Machine-learning estimates, not calculations

When Se on N's site next to interstitial Li in wurtzite GaN is calculated with ML-HSE06, the binding energy (positive if they attract) (between neutral defects) is -0.35 eV.

When interstitial F next to interstitial N in monoclinic Ga2O3 is calculated with surrogate HSE06 (remark: shallow levels aren't counted), the +1/0 ionization level above the VBM is 1.72 eV.

We ran estimated HSE06 on Ga on Hf's site next to Zn on Hf's site in HfZrO4 (Pc) (an ordered alloy) and found that its binding energy of the pair in charge state -3 is -0.05 eV.

We ran estimated HSE06 on a nearest-neighbor pair of a nitrogen interstitial and iron substituting for aluminum in α-Al2O3 and found that its binding energy (positive if they attract) (Fe_Al(+1) + N_i(+2) → Fe_Al–N_i(+3)) is -0.43 eV.

We ran surrogate HSE06 on the 1NN complex of Li at a site normally held by Si with Lu substituting for Si in α-quartz SiO2 and found that its energy gain upon Li_Si(0) + Lu_Si(-1) → Li_Si–Lu_Si(-1) is 2.69 eV.

We ran estimated HSE06 on the nearest-neighbour configuration of As at a site normally held by Si and an extra Fe atom between lattice sites in SiGe, ordered as zinc blende (the real alloy is random) and found that its binding energy of the neutral pair is 0.07 eV.

When the B_La-Mg_Al complex in rhombohedral LaAlO3 (R-3c) is calculated with estimated HSE06, the charge-conserving binding energy for B_La(+2) + Mg_Al(+1) → B_La–Mg_Al(+3) is 1.03 eV.

When Ag on the Si sublattice and Sr substituting for Si side by side in Si2N2O (Cmc21) is calculated with ML-HSE06, the complex binding energy for total charge +1 is 1.69 eV.